Formula & Symmetry & System & Theory & Remark & Result \\
\hline
Sr3WO6 & R-3 & interstitial O, in the growth that favours it most & ML-r2SCAN with HSE06 band edges & further charges may be stable & defect formation energy E^f for a mid-gap Fermi level 1.81 eV \\
monoclinic zinc tungstate (110)/tungsten(100) [Im$\bar{3}$m] & - & - & ML-r2SCAN+rVV10 & this method failed a lab check & W$_{sep}$ 2.75 J/m^2 \\
interface of In$_{0.1875}$Ga$_{0.8125}$As$_{0.625}$Sb$_{0.375}$ with In$_{0.1875}$Al$_{0.75}$Ga$_{0.0625}$As$_{0.9375}$Sb$_{0.0625}$ on InP(001) & - & - & ML-HSE06+SOC & this method failed a lab check & barrier height for electrons going from In$_{0.1875}$Ga$_{0.8125}$As$_{0.625}$Sb$_{0.375}$ to In$_{0.1875}$Al$_{0.75}$Ga$_{0.0625}$As$_{0.9375}$Sb$_{0.0625}$ 0.51 eV \\
Hf2Ga3 on GaP(110) & - & - & ML-r2SCAN with HSE06 band edges & this method failed a lab check & E$_c$ − E$_F$ at the interface 1.13 eV \\
tetragonal magnesium fluoride (100)/orthorhombic potassium peroxide (111) & - & - & ML-r2SCAN+rVV10 & this method failed a lab check & W$_{sep}$ 0.19 J/m^2 \\
glassy Si$_{0.14}$Sb$_{0.34}$Te$_{0.26}$Se$_{0.26}$ & - & - & ML-r2SCAN+D3 & a learned potential made the glass & formation energy E$_f$ -0.09 eV per atom \\
Ti3Ce2O10 & Cmm2 & - & ML-HSE06 & - & electronic contribution to the dielectric constant 5.89 \\
(Sc,Ti)O$_x$-inserted amorphous SiO$_2$/HfO$_2$ (inserted cations: 50% Sc, 50% Ti) & - & - & ML-r²SCAN & a learned potential made the glass; this method failed a lab check; the HfO2 is largely crystalline & threshold voltage shift ΔV$_{th}$ -0.070 V \\
tetragonal Ag$_2$Rh$_4$Fe$_2$GaH & I4/mmm & - & ML-r²SCAN & - & formation enthalpy -0.15 eV per atom \\
monoclinic C$_{12}$H$_{17}$PS$_3$ & P2$_1$ & (11$\bar{1}$) surface & ML-r2SCAN+rVV10 & - & IP 4.92 eV \\
tetragonal HfSr$_2$Ge$_4$As$_5$ & P4$_2$mc & - & ML-r²SCAN & - & formation enthalpy -0.55 eV per atom \\
monoclinic C$_{34}$H$_{20}$ & C2 & - & ML-r²SCAN & - & static relative permittivity 3.82 \\
cubic ScAuSn(110) contacted by hexagonal zirconium(0001) & - & - & ML-r2SCAN+rVV10 with HSE06 band edges & this method failed a lab check & E$_c$ − E$_F$ at the interface 0.23 eV \\
a-Ta$_{0.7}$Nd$_{0.3}$O$_{2.2}$/4H-SiC insulator-semiconductor interface & - & - & ML-r2SCAN with hybrid band edges & a learned potential made the glass; this method failed a lab check; 4f levels left out & electron injection barrier 0.35 eV \\
glassy AlSiBO$_x$N$_y$ (Al:Si:B = 39:33:28, O:N = 81:19) & - & - & ML-r²SCAN & a learned potential made the glass & zero-frequency dielectric constant 5.96 \\
trigonal Cu$_4$Pt & P3$_1$21 & neutral Cu vacancy ($\mathrm{V_{Cu}}$), Cu-rich growth conditions & ML-r²SCAN & - & E$_f$ 0.96 eV \\